# A fitted model's guesses for materials that may not exist (not simulated directly)

With ML-r2SCAN, we obtain for melt-quenched amorphous Ta2O5-TeO2-Al2O3 (molar ratio 77.3:18.2:4.5) (remark: a learned potential made the glass) a DC dielectric constant of 18.

With ML-r²SCAN+rVV10 with HSE06 band edges, we obtain for the tetragonal TiAlN2 (001) [rock salt (100)]/tetragonal BaO2 (001) contact (remark: this method failed a lab check) a Schottky barrier height for electrons of 1.6 eV.

With ML-r2SCAN, we obtain for ordered Li2BeSi0.5Ge0.5S4 [No. 121] a hole effective mass mp* of 1.1 m_0.

With ML-r²SCAN+rVV10, we obtain for melt-quenched amorphous Se64Ge22Sb9Te5 (remark: a learned potential made the glass) a Young's modulus of 15 GPa.

With ML-r2SCAN, we obtain for a (0001)-oriented surface of Y7Si16Pb [No. 191] a surface energy of 0.7 J/m^2.

Calculations on a neutral Se vacancy in MgMn5Se6 [C2/m] (Se-rich) with ML-r²SCAN+rVV10 yield a defect formation enthalpy ΔHf of 3.8 eV.

With ML-r2SCAN, we obtain for a (010)-oriented surface of Pb5In4Ca [No. 65] a work function Φ of 3.8 eV.

With ML-r2SCAN, we obtain for AlAgO2 [No. 166] a shear modulus G of 63 GPa.

With ML-r2SCAN, we obtain for BeMn2CaKAs3 [No. 62] an isotropic average of the lattice thermal conductivity tensor at 300 K without isotopic disorder (phonon Boltzmann equation, r2SCAN meta-GGA) of 3.0 W/m-K.

Calculations on the β-Ga2O3 (010)/NbCrN interface with ML-r2SCAN yield an interfacial energy of -0.4 J/m^2.

Calculations on TaBr3N6O10 [No. 2] with ML-GW (G0W0 from HSE06) yield an estimated Eg of 4.7 eV.

With ML-r2SCAN, we obtain for a-Mo66Ge27Au7 (remark: a learned potential made the glass) a mass density (ρ) of 10.0 g/cm^3.

With ML-r2SCAN, we obtain for amorphous Cu34Hf32La23Zr11 oxide (remark: a learned potential made the glass) a DC dielectric constant of 20.

Calculations on Na4Sn3Hg6PbS16 [C2] with ML-r2SCAN yield an estimated Eg of 1.2 eV.

Calculations on Mn3Ir on amorphous Al2O3 with ML-r2SCAN (remark: a learned potential made the glass) yield a work of separation W_sep without relaxation of 2.0 J/m^2.

With ML-PBEsol, we obtain for a (10-10)-oriented surface of Cr4As5 [No. 194] a work function Φ of 4.9 eV.

With ML-r²SCAN on a learned potential's paths, we obtain for strontium vacancy diffusion in Sr3CoMo3N3 [No. 176] (ion charge: 2, path: the easiest) an activation energy for migration of 0.9 eV.

Calculations on the (20-1) surface of MoAlGe [C2] with an ML model of the study of adsorption in HSE06+D4 (starting from r²SCAN's structures) yield an adsorption energy ΔE_H calculated with HSE06+D4 of -0.6 eV.

Calculations on a neutral B vacancy in Mg4B2S6O25 [P-3] (B-rich) with ML-r2SCAN yield a defect formation enthalpy ΔHf of 10.1 eV.

Calculations on In on As's site in InAs [P63mc] (in the growth that favours it most) with ML-r²SCAN with HSE06 band edges (remark: further charges may be stable) yield an energy of defect formation with the Fermi level at the gap centre of 1.8 eV.

Calculations on Sr4Ta2WO12 [R3m] (at 300 K) with ML-r2SCAN yield an isotopically pure κph of 2.2 W/m-K.

With ML-r2SCAN, we obtain for Cr2W3V2 [No. 166] a shear modulus G of 112 GPa.

With ML-r2SCAN, we obtain for PtRhMnSc [No. 216] a plasma frequency ωp of 4.6 eV.

With ML-HSE06, we obtain for Sc4MgCaO8 [No. 11] (remark: without LO-TO splitting) a highest Γ-point phonon frequency of 694 1/cm.

Calculations on a (012)-oriented surface of GdSeF [No. 11] (from the bulk band edges) with ML-HSE06 yield an ionization energy of 6.1 eV.

With ML-HSE06 on a learned potential's paths, we obtain for nickel vacancy diffusion in Cr4NiZnS8 [No. 216] (ion charge: 1, path: the easiest) an activation energy for migration of 1.1 eV.

Calculations on V_Ta in TaInO4 [No. 12] with ML-HSE06 (remark: further charges may be stable) yield a (−/0) defect level above the top of the valence band of 2.0 eV.

With ML-r2SCAN, we obtain for a Nb3Mo gate electrode on a-Al2O3 (remark: a learned potential made the glass; this method failed a lab check) a gate electrode EWF of 3.9 eV.

With ML-r2SCAN, we obtain for ZrGa2 on AlAs(001) an interfacial energy of 0.8 J/m^2.

With ML-r2SCAN, we obtain for Sr2In7Ga [P-4m2] a plasma frequency ωp of 4.2 eV.

With ML-DD-RSH-CAM, we obtain for N_O in AuAgBa4O6 [No. 63] (remark: further charges may be stable) a (0/+) defect level above the top of the valence band of 1.4 eV.

Calculations on melt-quenched amorphous Se57S35Hf8 with ML-r²SCAN+rVV10 (remark: a learned potential made the glass) yield a formation energy per atom (E_form) of -0.1 eV atom⁻¹.